1. LaNi₂(100) (Fd3̄m)/ZnSe(110) (F4̄3m) interface: ML-r2SCAN+rVV10 with HSE06 band edges (remark: this method failed a lab check) barrier height Φ_Bn 0.66 eV
2. Fe₁₄P₈Te₉ (P2₁, monoclinic): ML-hybrid DFT (HSE06) estimated bandgap energy 0.07 eV
3. Na₂NpBr₄Cl₂ (C2/m, monoclinic): ML-r2SCAN+rVV10 hole mass 7.0 mₑ
4. Hf₂Ni₃Mn (P6₃/mmc, hexagonal), (101̄2) slab: ML-DFT (r2SCAN) electron work function 3.71 eV
5. SrCdS₂ (P6₃mc, hexagonal): ML-hybrid DFT (HSE06) optical permittivity ε_opt 4.78
6. monolayer GaS on IrTe2: ML-r2SCAN+rVV10 with HSE06 band edges (remark: this method failed a lab check) barrier height Φ_Bn 1.30 eV
7. Cs₂Rb₂PdTe₂Cl₂ (Cmcm, orthorhombic): ML-r2SCAN+rVV10 incompressibility 21.7 GPa
8. Pnma LaFeO3(100) on P63/mmc Zr2N2S(0001): ML-r2SCAN+rVV10 with HSE06 band edges valence band lineup (LaFeO₃ measured from Zr₂N₂S) -1.62 eV
9. Ti₃As₄ (Pnma, orthorhombic), (102) slab: ML-DFT (r2SCAN) γ_surf 1.02 J/m2
10. YNb₇O₁₉ (Fm3̄m, cubic): ML-DFT (r2SCAN) directionally averaged lattice thermal conductivity κ_l at 300 K for a monoisotopic composition (Peierls–Boltzmann equation, r2SCAN) 2.31 W/mK
11. PuPaWC₇O₂₂ (P312, trigonal): ML-DFT (r2SCAN) E_form -1.92 eV atom⁻¹
12. amorphous Si73Al20Ca7 oxide: ML-r2SCAN+rVV10 (remark: a learned potential made the glass) energy of formation from the elements -3.04 eV atom⁻¹